Rough figures, taken from calculations and perturbed at random

monoclinic HfO2, complex of the W-on-Hf substitution and interstitial H at nearest-neighbour separation by approximate HSE06 (remark: some electrons of W_Hf–H_i(-2) may be the host's own; some electrons of W_Hf–H_i(-3) may be the host's own) => energy of the -2/-3 transition above the valence band top 4.94 eV